A fitted model's guesses for real and hypothetical materials

copper metagermanate [R-3], copper vacancy migration, ion charge: 2, path: the easiest
functional: ML-r²SCAN on a learned potential's paths
migration energy barrier: 1.93 eV

BiAgO2 [R-3m], silver vacancy migration, ion charge: 1, path: the easiest
functional: ML-r²SCAN on a learned potential's paths
migration energy barrier: 0.64 eV

LuK3Si3O9 [Pmn21], silicon vacancy migration, ion charge: 2, path: the easiest
functional: ML-HSE06 on a learned potential's paths
migration energy barrier: 1.87 eV

Mn2SiS3 [Cmc21], manganese vacancy migration, ion charge: 1, path: the easiest
functional: ML-r²SCAN on a learned potential's paths
migration energy barrier: 0.74 eV

Sn2Co3Ge [P6/mmm], germanium vacancy migration, path: the easiest
functional: ML-r²SCAN on a learned potential's paths
migration energy barrier: 1.85 eV

InCd2AgS4 [Pmn21], silver interstitial migration, ion charge: 1, path: the easiest
functional: ML-HSE06 on a learned potential's paths
migration energy barrier: 0.24 eV

SrLu2O4 [Cmcm], O migration by the interstitial mechanism, charge: -2, path: the easiest
functional: ML-HSE06 on a learned potential's paths
migration energy barrier: 0.39 eV

Al2La3 [P4132], lanthanum interstitial migration, path: the easiest
functional: ML-r²SCAN on a learned potential's paths
migration energy barrier: 0.26 eV

Mn6KO3NH2Cl2 [P-1], potassium vacancy migration, ion charge: 1, path: the easiest
functional: ML-r²SCAN+rVV10 on a learned potential's paths
migration energy barrier: 0.62 eV

Sn2CaO3 [Pnma], calcium vacancy migration, ion charge: 2, path: the easiest
functional: ML-r²SCAN on a learned potential's paths
migration energy barrier: 1.30 eV

Ti2GeSi [P21/m], Ge migration by the vacancy mechanism, path: the easiest
functional: ML-r²SCAN on a learned potential's paths
migration energy barrier: 0.72 eV

NiSrF4 [Cmc21], strontium vacancy migration, ion charge: 2, path: the easiest
functional: ML-HSE06 on a learned potential's paths
migration energy barrier: 1.53 eV

SnNi7Tb2P3 [I-4m2], terbium interstitial migration, path: the easiest
functional: ML-r²SCAN on a learned potential's paths
migration energy barrier: 1.28 eV

Ga6Sr5O14 [Cmc21], gallium vacancy migration, ion charge: 2, path: the easiest
functional: ML-HSE06 on a learned potential's paths
migration energy barrier: 1.35 eV

Os2BaO8 [C2/m], osmium vacancy migration, ion charge: 2, path: the easiest
functional: ML-HSE06 on a learned potential's paths
migration energy barrier: 1.72 eV

C2H3N3OS [P-1], N migration by the interstitial mechanism, charge: 2, path: the easiest
functional: ML-HSE06 on a learned potential's paths
migration energy barrier: 0.65 eV

NbGdSiN4 [Cc], silicon vacancy migration, ion charge: 2, path: the easiest
functional: ML-r²SCAN on a learned potential's paths
migration energy barrier: 2.50 eV

orthorhombic gadolinium indate, gadolinium vacancy migration, ion charge: 3, path: the easiest
functional: ML-r²SCAN on a learned potential's paths
migration energy barrier: 3.09 eV

Ga2IrRh [P21/c], rhodium vacancy migration, path: the easiest
functional: ML-r²SCAN on a learned potential's paths
migration energy barrier: 2.64 eV

AuPdAgO4 [Imma], oxygen vacancy migration, ion charge: -2, path: the easiest
functional: ML-r²SCAN on a learned potential's paths
migration energy barrier: 1.06 eV

CuSr2O2Se [P4/mmm], copper vacancy migration, ion charge: 2, path: the easiest
functional: ML-r²SCAN on a learned potential's paths
migration energy barrier: 1.42 eV

Mn6Zr3Ba3O20 [P4/mmm], oxygen vacancy migration, path: the easiest
functional: ML-r²SCAN on a learned potential's paths
migration energy barrier: 0.86 eV

FrTlAs [P-1], Fr migration by the interstitial mechanism, charge: 3, path: the easiest
functional: ML-HSE06 on a learned potential's paths
migration energy barrier: 0.18 eV

Nb4Cu3O12 [Im-3], oxygen vacancy migration, path: the easiest
functional: ML-r²SCAN on a learned potential's paths
migration energy barrier: 1.03 eV

La5Be2AgO10 [R-3c], Ag migration by the vacancy mechanism, charge: 1, path: the easiest
functional: ML-HSE06 on a learned potential's paths
migration energy barrier: 0.83 eV

AlPd2Ca2 [P31m], calcium interstitial migration, path: the easiest
functional: ML-r²SCAN on a learned potential's paths
migration energy barrier: 0.35 eV

W2SrS4 [Cmcm], strontium vacancy migration, ion charge: 2, path: the easiest
functional: ML-r²SCAN+U on a learned potential's paths
migration energy barrier: 1.24 eV

OsCo [Pmma], cobalt vacancy migration, path: the easiest
functional: ML-r²SCAN on a learned potential's paths
migration energy barrier: 1.73 eV

Lu2C2O7 [Fd-3m], lutetium vacancy migration, ion charge: 3, path: the easiest
functional: ML-r²SCAN on a learned potential's paths
migration energy barrier: 2.44 eV

PuCsSF2 [Cmcm], sulfur interstitial migration, path: the easiest
functional: ML-r²SCAN on a learned potential's paths
migration energy barrier: 0.44 eV

scandium orthoaluminate [Pnma], scandium vacancy migration, ion charge: 3, path: the easiest
functional: ML-r²SCAN on a learned potential's paths
migration energy barrier: 3.52 eV

B4Sb3As [P-43m], boron vacancy migration, ion charge: 3, path: the easiest
functional: ML-r²SCAN+rVV10 on a learned potential's paths
migration energy barrier: 2.73 eV